compound  space group  functional  result
cubic BeNa$_{2}$F$_{4}$  Fd$\bar{3}$m  ML-r2SCAN+rVV10, quasi-harmonic to first order  mean linear thermal expansion coefficient at 300 K from r2SCAN 24.2 ppm/°C
tetragonal Ir$_{2}$CaGe$_{2}$  I4/mmm  ML-r2SCAN  average linear thermal expansion coefficient at 300 K 9.4 ppm/°C
Ag3AuBi2(SO4)6  P-1  ML-r2SCAN, quasi-harmonic to first order  mean linear thermal expansion coefficient at 300 K from r2SCAN 16.8 ppm/°C
triclinic Bi$_{2}$HoO$_{4}$I  P$\bar{1}$  ML-r2SCAN, quasi-harmonic to first order  mean linear thermal expansion coefficient at 300 K from r2SCAN 11.8 ppm/°C
KTiON  I212121  ML-r2SCAN, quasi-harmonic to first order  mean linear thermal expansion coefficient at 300 K from r2SCAN 9.3 ppm/°C
orthorhombic Y$_{2}$Ge$_{3}$N$_{6}$  Fdd2  ML-r2SCAN, quasi-harmonic to first order  mean linear thermal expansion coefficient at 300 K from r2SCAN 5.4 ppm/°C
Y3Mn4RhS10  P-1  ML-r2SCAN  average linear thermal expansion coefficient at 300 K 12.3 ppm/°C
cubic RhFe$_{3}$  Pm$\bar{3}$m  ML-r2SCAN, quasi-harmonic to first order  mean linear thermal expansion coefficient at 300 K from r2SCAN 10.3 ppm/°C
trigonal Ru$_{2}$SrO$_{6}$  P$\bar{3}$1m  ML-r2SCAN  average linear thermal expansion coefficient at 300 K 5.2 ppm/°C
trigonal Au$_{2}$PdSb$_{6}$  P$\bar{3}$1m  ML-r2SCAN+rVV10, quasi-harmonic to first order  mean linear thermal expansion coefficient at 300 K from r2SCAN 11.6 ppm/°C
orthorhombic InTm$_{2}$Te  Cmcm  ML-r2SCAN  average linear thermal expansion coefficient at 300 K 12.2 ppm/°C
cubic ordered Ga$_{0.875}$In$_{0.125}$As  F$\bar{4}$3m  ML-r2SCAN  average linear thermal expansion coefficient at 300 K 6.6 ppm/°C
rhombohedral RhSbS$_{3}$  R$\bar{3}$  ML-r2SCAN+rVV10  average linear thermal expansion coefficient at 300 K 9.4 ppm/°C
orthorhombic GeSe  Pnma  ML-r2SCAN+rVV10  average linear thermal expansion coefficient at 300 K 11.5 ppm/°C
Y2Ru3Au  R-3m  ML-r2SCAN, quasi-harmonic to first order  mean linear thermal expansion coefficient at 300 K from r2SCAN 8.8 ppm/°C
triclinic Ru$_{2}$CNO$_{2}$  P$\bar{1}$  ML-r2SCAN, quasi-harmonic to first order  mean linear thermal expansion coefficient at 300 K from r2SCAN 4.7 ppm/°C
briartite (FeCu$_{2}$GeS$_{4}$)  -  ML-r2SCAN+rVV10, quasi-harmonic to first order  mean linear thermal expansion coefficient at 300 K from r2SCAN 8.3 ppm/°C
L21 GaPd$_{2}$Sc  -  ML-r2SCAN, quasi-harmonic to first order  mean linear thermal expansion coefficient at 300 K from r2SCAN 15.9 ppm/°C
tetragonal AgZn  P4/n  ML-r2SCAN, quasi-harmonic to first order  mean linear thermal expansion coefficient at 300 K from r2SCAN 22.1 ppm/°C
Al3Zn3Cr3Fe2S14  C2/m  ML-r2SCAN, quasi-harmonic to first order  mean linear thermal expansion coefficient at 300 K from r2SCAN 8.2 ppm/°C
tetragonal Ni$_{2}$Mo$_{3}$  I4/mmm  ML-r2SCAN, quasi-harmonic to first order  mean linear thermal expansion coefficient at 300 K from r2SCAN 7.7 ppm/°C
cubic ZnAgZrMg  F$\bar{4}$3m  ML-r2SCAN  average linear thermal expansion coefficient at 300 K 14.4 ppm/°C
YTiSi  Pnma  ML-r2SCAN, quasi-harmonic to first order  mean linear thermal expansion coefficient at 300 K from r2SCAN 8.8 ppm/°C
triclinic AlLaCaO$_{4}$  P$\bar{1}$  ML-r2SCAN  average linear thermal expansion coefficient at 300 K 9.6 ppm/°C